ML estimates:

[ML-r²SCAN+rVV10 with HSE06 band edges] Y3GaO6(110) with a Ni3Se2(10-11) overlayer, coincidence cell 2 (remark: this method failed a lab check): Φ_Bn = 2.6 eV
[ML-r²SCAN+rVV10 with HSE06 band edges] Cu2ZnSiTe4(001) with a ZrPtGe(101) overlayer (remark: this method failed a lab check): Φ_Bn = 0.4 eV
[ML-r²SCAN+rVV10 with HSE06 band edges] Cmcm ZrSi2(021) on Cmcm CaSO4(010) (remark: this method failed a lab check): Φ_Bn = 3.7 eV
[ML-r²SCAN+rVV10 with HSE06 band edges] P3112 V6C5(0001) on P-3m1 MgI2(0001) (remark: this method failed a lab check): Φ_Bn = 2.0 eV
[ML-r²SCAN+rVV10 with HSE06 band edges] BaHfN2(001) with a TiAl3(001) overlayer (remark: this method failed a lab check): Φ_Bn = 0.2 eV
[ML-r²SCAN+rVV10 with HSE06 band edges] P21/m MoTe2(001) on C2/c Y2MoO6(110) (remark: this method failed a lab check): Φ_Bn = 0.7 eV
[ML-r²SCAN+rVV10 with HSE06 band edges] ScPdSb(110) with a Cu(100) overlayer (remark: this method failed a lab check): Φ_Bn = 0.4 eV
[ML-r²SCAN+rVV10 with HSE06 band edges] ScNiBi(110) with a Cu(110) overlayer (remark: this method failed a lab check): Φ_Bn = 0.3 eV
[ML-r²SCAN+rVV10 with HSE06 band edges] HfSiO4(101) with a Cu(100) overlayer, coincidence cell 3 (remark: this method failed a lab check): Φ_Bn = 3.7 eV
[ML-r²SCAN+rVV10 with HSE06 band edges] ZnWO4(110) with a VN(100) overlayer (remark: this method failed a lab check): Φ_Bn = 0.4 eV
[ML-r²SCAN+rVV10 with HSE06 band edges] LiBr(100) with a CoSn(0001) overlayer (remark: this method failed a lab check): Φ_Bn = 2.9 eV
[ML-r²SCAN+rVV10 with HSE06 band edges] AlF3(01-12) with a TaN(10-11) (P-62m) overlayer (remark: this method failed a lab check): Φ_Bn = 3.2 eV
[ML-r²SCAN+rVV10 with HSE06 band edges] Se(10-10) with a hexagonal Co(0001) overlayer (remark: this method failed a lab check): Φ_Bn = 1.0 eV
[ML-r²SCAN+rVV10 with HSE06 band edges] I-42m V3S(100) on Pa-3 SrN2O6(111) (remark: this method failed a lab check): Φ_Bn = 0.9 eV
[ML-r²SCAN+rVV10 with HSE06 band edges] Cs2PtCl6(100) with a NbSb2(20-1) overlayer, coincidence cell 2 (remark: this method failed a lab check): Φ_Bn = 1.4 eV
[ML-r²SCAN+rVV10 with HSE06 band edges] Pmmn Cu3Al(001) on Pnnm OsSb2(010) (remark: this method failed a lab check): Φ_Bn = 0.1 eV